Estimates, from a fitted model

Columns: ML-estimated volume per atom [Å³]; ML-estimated Debye temperature [K]; ML-estimated formation enthalpy [eV per atom]
Rb2FeSi4HO11, 14.02 430 -2.65
C5I8Br9, 33.1 117 0.20
LiTeF5, 14.16 244 -2.47
K2AgLuH6 [Fm-3m], 14.09 275 -0.34
Cd8BPt4, 18.36 201 -0.31
CaVSi3AgO10, 12.76 479 -2.76
CeIn3Ru, 22.6 209 -0.49
GeSeH10C2, 11.25 224 -0.12